crystal & space group & functional & universal anisotropy index A^U \\
\hline
Y3ZrO6 & R-3 & ML-r2SCAN & 0.227 \\
Nb11Mo & Immm & ML-r2SCAN & 3.9 \\